# Predictions of a model fitted to DFT for known or invented materials (not calculations)

At the ML-RPBE level, the (061) surface of ThCo2Fe3 in Cmmm shows an adsorption energy of O by RPBE of -1.98 eV.
According to ML-G0W0 with spin-orbit coupling, SrMg3Al4S10 in C2/m has a predicted band gap of 4.72 eV.